Estimated by a model fitted to DFT

At the ML-r2SCAN level, Ga migration by the interstitial mechanism in MgO (Fm-3m) (rock-salt, charge -1) shows an energy barrier for diffusion (excluding formation) of 0.79 eV.